ML estimates (not simulated directly)

compound	space group	case	method	formation enthalpy [eV]
intermetallic YCoIn	No. 189	neutral Co-site vacancy, Co-rich	ML-r²SCAN	0.38